# Output of a DFT surrogate for materials that may not exist

At the ML model of a learned potential level, non-crystalline germanium-tellurium-selenium (23 at.% Ge, 51 at.% Te and 26 at.% Se) shows a density of 4.89 g/cm³.

At the ML model of a learned potential level, non-crystalline Si15.5Al13.7Sc7.7O63.1 shows a density of 2.72 g/cm³.

According to an ML model of a learned potential, non-crystalline Si18.4La17.3Ti1.9O54.3N8.1 has a density of 4.57 g/cm³.

According to an ML model of a learned potential, non-crystalline Si21.7La15.8Ti2O39.3N21.2 has a density of 4.50 g/cm³.

At the ML model of a learned potential level, amorphous Ge16As41Te37Se6 shows a density of 4.99 g/cm³.

At the ML model of a learned potential level, amorphous As69Sr31 oxynitride with 25% N shows a density of 4.21 g/cm³.

According to an ML model of a learned potential, non-crystalline Al21.4Si12Sc4.1O62.4 has a density of 2.74 g/cm³.

At the ML model of a learned potential level, non-crystalline gallium-aluminum-tellurium-selenium (23 at.% Ga, 16 at.% Al, 16 at.% Te and 45 at.% Se) shows a density of 4.43 g/cm³.

According to an ML model of a learned potential, non-crystalline germanium-silicon-selenium (16 at.% Ge, 19 at.% Si and 65 at.% Se) has a density of 3.45 g/cm³.

According to an ML model of a learned potential, amorphous Te13Sb6S81 has a density of 2.94 g/cm³.

According to an ML model of a learned potential, non-crystalline silicon-antimony-selenium (9 at.% Si, 24 at.% Sb and 67 at.% Se) has a density of 4.58 g/cm³.

At the ML model of a learned potential level, non-crystalline gallium-germanium-tellurium (16 at.% Ga, 41 at.% Ge and 43 at.% Te) shows a density of 5.19 g/cm³.

According to an ML model of a learned potential, amorphous Sb49Te51 has a density of 6.04 g/cm³.

According to an ML model of a learned potential, non-crystalline Si30.2Sc7.1O46.4N16.3 has a density of 2.70 g/cm³.

At the ML model of a learned potential level, non-crystalline Si30.4Mg4.9La2.3O49.4N13.1 shows a density of 2.80 g/cm³.

At the ML model of a learned potential level, non-crystalline Si20.7Sr12.7Ti5O56.7N4.9 shows a density of 3.31 g/cm³.